Surrogate-model predictions

[ML-r2SCAN+rVV10] cubic FeNi₃(100) with a cubic Sr₃SnO(100) overlayer: separation work = 2.55 J/m^2
[ML-r2SCAN+rVV10] Ba(110) on top of rutile-structured RuO₂(110) (remark: this method has passed no lab check, and failed one on pairs that react): ideal work of separation (W_sep) = 3.15 J/m^2
[ML-r2SCAN+rVV10] hexagonal PdTe(101̄1) with a rock-salt PaAs(100) overlayer: separation work = 1.78 J/m^2
[ML-r2SCAN+rVV10] trigonal CaZn₂P₂(0001) with a cubic Li₂S(111) overlayer: separation work = 1.11 J/m^2
[ML-r2SCAN+rVV10] Pm-3m TiRe(100) on I4/mmm KrF2(112) (remark: this method failed a lab check: work of separation): separation work = 6.81 J/m^2
[ML-r2SCAN+rVV10] tetragonal RbAlF₄(111) with a fcc Ni(100) overlayer (remark: this method failed a lab check: work of separation): separation work = 0.57 J/m^2
[ML-r2SCAN+rVV10] trigonal La₂O₂Se(011̄1) with a tetragonal Sr₂TiO₄(001) overlayer: separation work = 1.06 J/m^2
[ML-r2SCAN+rVV10] spinel ZnAl₂S₄(110) with a cubic TbHg(110) overlayer (remark: this method failed a lab check: work of separation): separation work = 1.68 J/m^2